Estimated by a model fitted to DFT

crystal  method  work of separation [J/m2]
Sb2Te (0001) [P-3m1]/molybdenum (111) [Im-3m]  ML-r²SCAN+rVV10  2.91